A fitted model's guesses for real and hypothetical materials (not calculations).

[ML-r²SCAN] Mg-Ir-Ag compound Mg5IrAg in P4/mmm: estimated band gap = 0.00 eV
[ML-r²SCAN] Ba2POsO6 in P-1: estimated band gap = 0.64 eV